Learned estimates of DFT results (not first-principles results):

With ML-r²SCAN, we obtain for Mg2GaVN4 (Pmn2_1, orthorhombic) a static dielectric constant ε0 of 11.3.

Calculations on the (11-1) surface of KSb2Se4 (C2, monoclinic) with ML-r2SCAN+D4 yield a γ_surf of 0.22 J/m².

With ML-r²SCAN, we obtain for CaMgSnS4 (Pmc21) (at 300 K) a κL (isotopically pure) of 2.73 W/mK.

Calculations on W74Mo7B19 glass (at.%) with ML-r²SCAN (remark: a learned potential made the glass; the modulus is about 15% above a fully relaxed glass's) yield a Young's modulus (Y) of 254 GPa.

With an ML model of a dielectric-dependent hybrid+SOC, we obtain for KTaO3/La0.5Bi0.5Al0.25Sc0.75O3 on CaSnO3(001) (remark: this method failed a lab check) a conduction band offset Ec(La0.5Bi0.5Al0.25Sc0.75O3) − Ec(KTaO3) of 0.93 eV.

Calculations on the (0001) surface of KBaScPoO6 (R-3m) with ML-r²SCAN yield a γ_surf of 0.88 J/m².

Calculations on LiGe3SbSe5 (R3m, rhombohedral) with ML-r²SCAN yield a rigidity modulus of 20.7 GPa.

With ML-r2SCAN+rVV10 with HSE06 band edges, we obtain for Li_Cd in Cd2ZnTe3 (Cc, monoclinic) (remark: further charges may be stable) a (+/0) defect level above the top of the valence band of 0.01 eV.